## BaLaCoTaO6 (Cm)
ML-r²SCAN results
vib. free energy (100 K): 52.5 meV atom⁻¹

## Mo4TlMn3O12 (P-1)
ML-r2SCAN+U results
D_calc: 6.27 g/cm³